Machine-learning estimates, not calculations

Compound & Space group & Case & Functional & Remark & Result \\
\hline
ferroelectric orthorhombic HfO2 & - & nearest-neighbor pair of Nb at a Hf site and Mg on the Hf site & ML-predicted HSE06 & shallow levels aren't counted & thermodynamic charge transition level (-2/-3) from the valence band 4.9 eV \\
β-Ga2O3 & - & Be at a site normally held by Ga paired with O at an interstitial site at nearest-neighbour distance & ML-predicted HSE06 & shallow levels aren't counted & transition level above valence band (0/-1) 2.22 eV \\
wurtzite GaN & - & In on Ga's site next to a vacancy of N & ML-predicted HSE06 & - & association energy for In_Ga(0) + v_N(+1) → In_Ga–v_N(+1) 0.57 eV \\
zinc-blende InP & F-43m & Be_In-Ga_In complex & ML-estimated HSE06 & - & neutral-state association energy -0.06 eV \\
β-Si3N4 & - & C_N-In_Si pair & ML-predicted HSE06 & - & binding energy of the complex formed via C_N(-1) + In_Si(-1) → C_N–In_Si(-2) -1.06 eV \\
quartz (SiO2) & P3221 & 1NN complex of P substituting for Si with an interstitial N atom & estimated HSE06 & shallow levels aren't counted & ε(+3/+2) referenced to the valence band edge 0.12 eV \\
SiC & - & mobile interstitial Cu in the -1 charge state, 4H & ML-HSE06 & - & kinetic barrier to long-range diffusion 1.55 eV \\
HfZrO4 & Pc & interstitial K atom in the first coordination shell of the Al_Hf substitutional defect, an ordered alloy & ML-predicted HSE06 & - & binding energy of the neutral pair 5.22 eV \\